These notes report only estimates from a machine-learned model of what the named methods would give, not calculations or measurements. Some random noise has been added.

The ML-estimated hybrid DFT (HSE06) binding energy of the complex (positive means attraction) for neutral defects for Bi on Ge's site next to interstitial H in zinc-blende SiGe (F-43m, an ordered alloy) is 0.4 eV.
Evaluating the binding energy Eb for neutral defects (positive means attraction) for Se on Si's site next to interstitial Ta in zinc-blende SiGe (F-43m, an ordered alloy) with ML-estimated hybrid DFT (HSE06) gives 1.1 eV.
The predicted binding energy of the added interstitial for the complex formed when one Ni atom in an interstitial position joins the Ga4V complex in elemental silicon (remark: all defects neutral), using ML-estimated hybrid DFT (HSE06), is about 1.40 eV.
In this work, the complex binding energy for neutral pair from neutral constituents (isolated defects minus complex) for the Mn_i–W_Ge center in diamond-cubic Ge at the ML-estimated hybrid DFT (HSE06) level is 2.46 eV.
The ML-estimated hybrid DFT (HSE06) prediction for the total binding energy (fully separated minus clustered, neutral charge states throughout) of the BSb3V cluster in diamond cubic Si (Fd-3m) is 5.5 eV.
For an interstitial Na atom held at a vacancy with one Se on neighbouring lattice sites in silicon (Si), the trapping energy (energy released when the neutral cluster binds one more neutral interstitial) at the ML-estimated hybrid DFT (HSE06) level of theory is 2.6 eV.
Our ML-estimated hybrid DFT (HSE06) estimate of the binding energy (positive if they attract) (between neutral defects) for a Bi–Te defect pair (Bi$_{Ge}$–Te$_{Ge}$) in germanium is 0.9 eV.
For the Zn3V cluster in diamond cubic Si (Fd-3m) after capturing the Co interstitial (remark: all defects neutral), the interstitial trapping energy expected from ML-estimated hybrid DFT (HSE06) is 2.4 eV.
The entry for In on Si's site next to Y on Si's site in diamond cubic Si (Fd-3m) records the ML-estimated hybrid DFT (HSE06) binding energy Eb for neutral defects (isolated defects minus complex) as 0.5 eV.
ML-estimated hybrid DFT (HSE06) predicts the pairing energy for neutral pair from neutral constituents (energy released on pairing) for the (Sb_Ge + Cu_i) complex in diamond-cubic Ge (Fd-3m) to be about 0.29 eV.
In the case of the complex formed by a nickel interstitial and a substitutional indium dopant in elemental silicon, the association energy for neutral pair from neutral constituents (positive if bound) from ML-estimated hybrid DFT (HSE06) is 1.1 eV.
What does ML-estimated hybrid DFT (HSE06) give for the binding energy of the complex (positive if bound) for neutral pair from neutral constituents of interstitial O next to interstitial Ti in diamond-cubic Ge (Fd-3m)? about 0.99 eV.
With exchange and correlation described by ML-estimated hybrid DFT (HSE06), the E_bind for neutral defects (positive = bound) for Co on a lattice site neighboring Sn on a lattice site (Co_Ge–Sn_Ge) in diamond-cubic Ge is 0.42 eV.
What does ML-estimated hybrid DFT (HSE06) give for the cluster binding energy (isolated neutral vacancy and dopants minus the neutral cluster) of a vacant site bordered by one Sn and one In in substitutional positions in diamond cubic Si (Fd-3m)? 2.65 eV.
